Neural-network predictions for real and hypothetical materials (not calculations)

Within ML-r2SCAN+rVV10, 48.4HfO2-44.1SiO2-7.5Bi2O3 glass (mol%) (remark: a learned potential made the glass) is found to have a per-atom formation energy of -3.1 eV per atom. Within ML-DFT (r2SCAN), an YAg/AlSb (001) stack is found to have an interface energy of -0.6 J/m^2. The N_O defect in C2H3InO5 [I-42d] was studied in ML-r2SCAN with HSE06 band edges (remark: further charges may be stable), where its (+/0) level relative to the valence band maximum equals 1.4 eV. RbAg2AsO4 [I-42m] was studied in ML-hybrid DFT (HSE06), where its estimated electronic band gap equals 2.0 eV.